Estimated by a model fitted to DFT

compound; method; remark; work of separation [J/m²]
tetragonal Ti5Te4(100) with a C15 YRh2(110) overlayer; surrogate r2SCAN+rVV10; -; 1.83
P4/mmm NbRu(101) on P-31m CaSb2O6(10-11); surrogate r2SCAN+rVV10; this method failed a lab check: work of separation; 3.24